compound & space group & case & method & remark & result \\
\hline
Ba₄Ta₂O₉(0001)/NdBO₃(101) & - & - & ML-r²SCAN+rVV10 with HSE06 band edges & 4f levels left out & VBM of the film relative to the substrate 0.60 eV \\
CaCdTi(PO₄)₃ & Cc, #9 & - & ML-r²SCAN+U and HSE06 & - & high-frequency dielectric constant 3.17 \\
SMoO₆ & Amm2, #38 & - & ML-DFT-HSE06 & - & predicted bandgap energy 2.80 eV \\
ThGe(100)/Ca₄Bi₂O(001) interface & - & - & ML-r²SCAN+rVV10 & this method failed a lab check & interface separation energy 0.92 J/m^2 \\
MgSc₂S₄ & P2/m, #10 & Mg vacancy defect, defect formation energy minimized over growth conditions & ML-r²SCAN+rVV10 with HSE06 band edges & further charges may be stable & defect formation energy E^f for a mid-gap Fermi level 1.28 eV \\
CuZn(110) on ZrSi(111) (FeB structure) & - & - & ML-r²SCAN+rVV10 & this method failed a lab check & work of interfacial separation per unit area 2.63 J/m^2 \\
ScTe2 & P-3m1 & - & ML-r²SCAN+rVV10 & - & predicted bandgap energy 0.00 eV \\
Sr₂RhCu & P6₃/mmc, #194 & - & ML-vdW-DF-cx & - & formation enthalpy -0.16 eV per atom \\